These calculated values have been blurred a little, so none is exact.

Within approximate r2SCAN+rVV10 with HSE06 band edges, the electron barrier from the lower sheet into the upper for PtSeS on In2Se3-tet comes to -0.8 eV.
Turning to the WSSe/MoTeS vdW heterojunction, the approximate r2SCAN+rVV10 with HSE06 band edges electron barrier from the lower sheet into the upper amounts to about 1.06 eV.
Within the approximate r2SCAN+rVV10 with HSE06 band edges approximation, the electron barrier from the lower sheet into the upper for the GeSe/SnS2 vdW heterojunction (remark: unreliable, as it has next to no gap) takes the value about 1.38 eV.
Result for Mo0.25W0.75S2 on MoSeS, approximate r2SCAN+rVV10 with HSE06 band edges level, electron barrier from the lower sheet into the upper: about 0.31 eV.
Using approximate r2SCAN+rVV10 with HSE06 band edges, we find that the electron barrier from the lower sheet into the upper for CdBr2 on MoTeS is 1.5 eV.
Approximate r2SCAN+rVV10 with HSE06 band edges | the PtSSe/WTeS vdW heterojunction | electron barrier from the lower sheet into the upper | about 0.1 eV
With approximate r2SCAN+rVV10 with HSE06 band edges, the electron barrier from the lower sheet into the upper for the MoxW1−xS2 (x = 0.5)/ZrSe2 vdW heterojunction is 0.56 eV.
Here the electron barrier from the lower sheet into the upper for the SnS/ZrS2 vdW heterojunction (remark: unreliable, as it has next to no gap) is given by approximate r2SCAN+rVV10 with HSE06 band edges as about 1.1 eV.
As for GaSe on Bi2Te2S, the electron barrier from the lower sheet into the upper with approximate r2SCAN+rVV10 with HSE06 band edges comes out at 1.59 eV.
What does approximate r2SCAN+rVV10 with HSE06 band edges give for the electron barrier from the lower sheet into the upper of the BiOCl/phosphorene vdW heterojunction? about -1.08 eV.
